1. Fe6CoB4Rh (space group Fdd2): an ML model of the bands' velocities (r2SCAN, with PBEsol's spin-orbit correction) unscreened plasma frequency ωp from the r²SCAN functional 3.1 eV
2. ZrNbW (space group No. 74): ML-r2SCAN plasma frequency ωp 4.5 eV
3. Pd2Ir3 (space group No. 12): ML-r2SCAN plasma frequency ωp 6.0 eV
4. Ba4SnBi (space group No. 141): ML-r2SCAN plasma frequency ωp 1.7 eV
5. Sc2Pt3In (space group P-3m1): ML-r2SCAN plasma frequency ωp 5.0 eV
6. LaAlGa2Fe2Pd3 (space group P4/mmm): ML-r2SCAN plasma frequency ωp 3.0 eV
7. Sr12Rh5Ga (space group No. 71): ML-r2SCAN plasma frequency ωp 1.8 eV
8. Ga3Cu6Sn3S13 (space group P4/mmm): ML-r2SCAN unscreened plasma frequency ωp from the r²SCAN functional 1.5 eV